Estimates for ideal, clean interfaces

Task: estimate the surrogate r2SCAN+rVV10 result for the lithium oxide (111)–potassium(110) interface (remark: this method failed a lab check: a work of adhesion's change between two substrates).
Answer: interfacial work of separation 0.2 J m-2